Estimated by a model fitted to DFT

ML-predicted r2SCAN+rVV10 run on AgMg(110) on ZnAl2O4(001) (spinel structure) (remark: this method failed a lab check: a work of adhesion's change between two substrates) finished: work of separation = 1.35 J/m²
ML-predicted r2SCAN+rVV10 run on cubic TaC (100)/rutile RuO₂ (100) finished: work of separation = 2.06 J/m²
ML-predicted r2SCAN+rVV10 run on α-Ta (100)/orthorhombic Pb₃O₄ (100) (remark: this method failed a lab check: work of separation) finished: work of separation = 4.29 J/m²
ML-predicted r2SCAN+rVV10 run on P-6m2 WN(10-10) on R3m InSe(0001) (remark: this method failed a lab check: work of separation) finished: work of separation = 0.33 J/m²
ML-predicted r2SCAN+rVV10 run on Immm Ti3B4(001) on Fm-3m Ag(100) finished: work of separation = 2.4 J/m²
ML-predicted r2SCAN+rVV10 run on tetragonal CdGeAs₂ (110)/tetragonal CdSiAs₂ (110) finished: work of separation = 1.37 J/m²
ML-predicted r2SCAN+rVV10 run on HfO₂ (010) [Pbca]/cubic Li₂Se (111) finished: work of separation = 0.88 J/m²
ML-predicted r2SCAN+rVV10 run on hexagonal PtSb (10-11)/monoclinic HgCdO₂ (11-1) (remark: this method failed a lab check: work of separation) finished: work of separation = 1.1 J/m²
ML-predicted r2SCAN+rVV10 run on F-43m GaAs(100) on F-43m TiCoSb(110) finished: work of separation = 1.83 J/m²
ML-predicted r2SCAN+rVV10 run on tetragonal CdGeAs₂ (110)/tetragonal AgInS₂ (110) finished: work of separation = 1.18 J/m²
ML-predicted r2SCAN+rVV10 run on kagome CoSn (20-21)/CsCl-type TmTl (110) finished: work of separation = 2.2 J/m²
ML-predicted r2SCAN+rVV10 run on tetragonal Hf₃Si₂ (110)/orthorhombic Fe₃Al₂Si₄ (001) finished: work of separation = 4.25 J/m²
ML-predicted r2SCAN+rVV10 run on V (110)/B-terminated aluminium diboride-type ZrB₂ (0001) interface (remark: this method has passed no lab check, and failed one on pairs that react) finished: work of separation = 6.8 J/m²
ML-predicted r2SCAN+rVV10 run on hexagonal Ru (0001)/tetragonal MnAl (001) finished: work of separation = 4.75 J/m²
ML-predicted r2SCAN+rVV10 run on cubic TiC (100)/cubic YZn (100) finished: work of separation = 2.8 J/m²
ML-predicted r2SCAN+rVV10 run on TaN (10-11) [P-62m]/cubic Cu₃NbS₄ (110) (remark: this method failed a lab check: work of separation) finished: work of separation = 1.44 J/m²
ML-predicted r2SCAN+rVV10 run on I41/a CaZnF4(112) on P-3m1 HfS2(0001) finished: work of separation = 0.29 J/m²
ML-predicted r2SCAN+rVV10 run on orthorhombic TiSi (001)/hexagonal ZnS (10-10) [4H polytype] (remark: this method failed a lab check: work of separation) finished: work of separation = 1.31 J/m²
ML-predicted r2SCAN+rVV10 run on hexagonal NbB₂ (10-11)/antiperovskite Na₃OCl (110) (remark: this method failed a lab check: work of separation) finished: work of separation = 0.95 J/m²
ML-predicted r2SCAN+rVV10 run on L12 NbIr₃ (110)/orthorhombic PtGe (001) finished: work of separation = 4.02 J/m²
ML-predicted r2SCAN+rVV10 run on cubic SnTe (110)/perovskite GdScO₃ (100) finished: work of separation = 0.57 J/m²
ML-predicted r2SCAN+rVV10 run on Na (110)/rock salt-type ZrC (110) interface (remark: this method has passed no lab check, and failed one on pairs that react) finished: work of separation = 1.42 J/m²
ML-predicted r2SCAN+rVV10 run on monoclinic TaSe₃ (001)/cubic Mo₃Ga (110) finished: work of separation = 2.55 J/m²
ML-predicted r2SCAN+rVV10 run on cubic Mg₂Sn (110)/cubic SrTiO₃ (110) finished: work of separation = 1.5 J/m²